Calculated results with some random noise added

m-HfO2, C–S defect pair (C_O–S_O)
functional: approximate hybrid DFT (HSE06)
remark: a level of C_O–S_O may be missing
(+2/+1) defect level above the top of the valence band: 2.89 eV

GaN, Li–vacancy defect pair (Li_Ga–Va_N)
functional: approximate hybrid DFT (HSE06)
binding energy E_b (Fermi energy at mid-gap, isolated defects minus complex): 2.41 eV